Surrogate-model predictions for known or invented materials (not first-principles results).

We ran ML-r2SCAN with HSE06 band edges on the GaN(0001)/Hf₅Ge₃ interface (remark: this method failed a lab check) and found that its electron barrier is 0.42 eV.

When La8ScIn2Rh in R32 is calculated with ML-r2SCAN, from the Fermi surface, the mean plasma frequency is 1.91 eV.

When Co2B on 6H-SiC(0001) is calculated with ML-r2SCAN with HSE06 band edges (remark: this method failed a lab check), the electron barrier is 1.08 eV.

We ran ML-r²SCAN on Sb in the Cu matrix (T = 800 K) and found that its free energy of segregation to grain boundaries is -0.71 eV.